Surrogate-model predictions

We ran ML-estimated r2SCAN+rVV10 on C2/c Cu6Sn5(001) on Pbca ZnAs(100) (remark: this method failed a lab check: work of separation) and found that its interface separation energy is 1.2 J/m².
We ran ML-estimated r2SCAN+rVV10 on tetragonal CsAgO (110) covered by orthorhombic Pd2B (110) (remark: this method failed a lab check: work of separation) and found that its interface separation energy is 0.9 J/m².
We ran ML-estimated r2SCAN+rVV10 on trigonal CaZn2As2 (0001) covered by orthorhombic ZrSi (010) (remark: this method failed a lab check: work of separation) and found that its interface separation energy is 1.1 J/m².
We ran ML-estimated r2SCAN+rVV10 on Co2Si-type Ni2Ge (100) covered by B2 TmTl (110) and found that its interface separation energy is 2.8 J/m².
When cubic InAs (100) covered by tetragonal MgSiAs2 (101) is calculated with ML-estimated r2SCAN+rVV10, the interface separation energy is 1.2 J/m².
When Fm-3m Au(100) on I-4 Ni3P(100) is calculated with ML-estimated r2SCAN+rVV10, the interface separation energy is 2.6 J/m².
When cubic Cu3TaS4 (110) covered by cubic CdF2 (110) is calculated with ML-estimated r2SCAN+rVV10, the interface separation energy is 0.8 J/m².
When rutile-type IrO2 (100) covered by tetragonal TaRu (101) is calculated with ML-estimated r2SCAN+rVV10, the interface separation energy is 5.2 J/m².
When Im-3m Cr(100) on Pnma Sr2Si(001) is calculated with ML-estimated r2SCAN+rVV10 (remark: this method failed a lab check: work of separation), the interface separation energy is 1.4 J/m².
We ran ML-estimated r2SCAN+rVV10 on R-3m BaGeF6(11-20) on P-3m1 BaMg2Bi2(0001) and found that its interface separation energy is 0.5 J/m².
We ran ML-estimated r2SCAN+rVV10 on face-centered cubic Al (100) covered by cubic SrPd2 (110) and found that its interface separation energy is 2.9 J/m².
We ran ML-estimated r2SCAN+rVV10 on rhombohedral Sb2Te3 (0001) covered by tetragonal Ag4SiO4 (101) and found that its interface separation energy is 0.8 J/m².
When cubic AlAs (111)A covered by face-centered cubic Rh (100) is calculated with ML-estimated r2SCAN+rVV10 (remark: this method failed a lab check: work of separation), the interface separation energy is 3.1 J/m².
When C2/c Ta2O5(100) on R-3c RhF3(01-12) is calculated with ML-estimated r2SCAN+rVV10, the interface separation energy is 1.4 J/m².
We ran ML-estimated r2SCAN+rVV10 on rhombohedral Ni3C (01-12) covered by rhombohedral Bi (01-15) and found that its interface separation energy is 2.4 J/m².
We ran ML-estimated r2SCAN+rVV10 on F-43m VFeSb(110) on I4/mcm BaTe2(112) and found that its interface separation energy is 1.9 J/m².